* SrIn2O4 (space group Pnma), N on O's site: ML-r2SCAN with HSE06 band edges (remark: further charges may be stable) charge-state transition level (0/−) referenced to the VBM 1.93 eV